Surrogate-model predictions

Within ML-r2SCAN+rVV10, Nb2Se3(10-1)/NbGa3(101) is found to have a work of separation of 1.04 J/m².
Within ML-r2SCAN+rVV10, P63/mmc CuS(0001) on Fm-3m Co(100) is found to have a work of separation of 3.2 J/m².
P63/mmc Mg(0001) on Cmc21 Cs2Se3(110) was studied in ML-r2SCAN+rVV10 (remark: this method failed a lab check: work of separation), where its work of separation equals 0.81 J/m².
VIr3(100)/TiRe(100) was studied in ML-r2SCAN+rVV10, where its work of separation equals 6.05 J/m².
Within ML-r2SCAN+rVV10, P6/mmm YCo5(10-10) on P63/mmc Sr(0001) is found to have a work of separation of 2.59 J/m².
Hf(0001) in contact with RuB2(210) was studied in ML-r2SCAN+rVV10 (remark: this method has passed no lab check, and failed one on pairs that react), where its work of separation equals 5.01 J/m².
Ga(001)/Pt(100) was studied in ML-r2SCAN+rVV10, where its work of separation equals 4.39 J/m².
ScAs(100)/CrO2(101) was studied in ML-r2SCAN+rVV10, where its work of separation equals 1.89 J/m².
Within ML-r2SCAN+rVV10, CoSn(20-21)/ZrSi(001) is found to have a work of separation of 2.74 J/m².
Ti2GaN(0001)/K2Pt(110) was studied in ML-r2SCAN+rVV10 (remark: this method failed a lab check: work of separation), where its work of separation equals 1.98 J/m².
Within ML-r2SCAN+rVV10, Pr2O2Te(101)/RbYS2(11-20) is found to have a work of separation of 0.79 J/m².
Within ML-r2SCAN+rVV10, Ni(111)/ZnTe(110) (remark: this method failed a lab check: work of separation) is found to have a work of separation of 1.56 J/m².
Within ML-r2SCAN+rVV10, TiAlN2(001) [rock salt (100)]/TaB(001) is found to have a work of separation of 3.82 J/m².
Within ML-r2SCAN+rVV10, HfMo2(110)/CoSi2(110) is found to have a work of separation of 5.06 J/m².
TaS2(0001)/SnTe(100) was studied in ML-r2SCAN+rVV10 (remark: this method failed a lab check: work of separation), where its work of separation equals 0.61 J/m².
HfB2(10-11)/K2Pt(110) was studied in ML-r2SCAN+rVV10 (remark: this method failed a lab check: work of separation), where its work of separation equals 1.57 J/m².
Zr(10-10)/Mo(110) was studied in ML-r2SCAN+rVV10, where its work of separation equals 4.61 J/m².
Within ML-r2SCAN+rVV10, MoC(11-20)/Pb(111) is found to have a work of separation of 2.03 J/m².
Within ML-r2SCAN+rVV10, ThN(100)/CuGaS2(110) (remark: this method failed a lab check: work of separation) is found to have a work of separation of 1.76 J/m².
SrSn(111)/HfC(100) was studied in ML-r2SCAN+rVV10, where its work of separation equals 1.29 J/m².
Ti3InN(100)/YF3(010) was studied in ML-r2SCAN+rVV10 (remark: this method failed a lab check: work of separation), where its work of separation equals 0.64 J/m².
Pb(100)/NbAu2(10-10) was studied in ML-r2SCAN+rVV10, where its work of separation equals 2.37 J/m².
Within ML-r2SCAN+rVV10, PtTe(0001)/CuRhO2(01-12) (remark: this method failed a lab check: work of separation) is found to have a work of separation of 1.04 J/m².
Within ML-r2SCAN+rVV10, PtSb(10-10)/SrMoO4(101) (remark: this method failed a lab check: work of separation) is found to have a work of separation of 0.32 J/m².
Within ML-r2SCAN+rVV10, Tb(0001)/hexagonal BN(0001) (remark: this method failed a lab check: work of separation) is found to have a work of separation of 0.71 J/m².
TaC(100)/BaAgSb(0001) was studied in ML-r2SCAN+rVV10 (remark: this method failed a lab check: work of separation), where its work of separation equals 0.57 J/m².
Within ML-r2SCAN+rVV10, Ta2GaC(0001)/Pt2Si(112) is found to have a work of separation of 4.63 J/m².
Im-3m Na(110) on Fm-3m Yb(110) was studied in ML-r2SCAN+rVV10, where its work of separation equals 0.75 J/m².
SrF2(111)/BeSe(111)A was studied in ML-r2SCAN+rVV10, where its work of separation equals 0.86 J/m².
Cu(100)/KNO3(11-20) was studied in ML-r2SCAN+rVV10 (remark: this method failed a lab check: work of separation), where its work of separation equals 0.6 J/m².
Within ML-r2SCAN+rVV10, Al4C3(0001)/BaF2(111) is found to have a work of separation of 0.62 J/m².
Within ML-r2SCAN+rVV10, CuInO2(01-12)/CaPtO3(001) is found to have a work of separation of 1.61 J/m².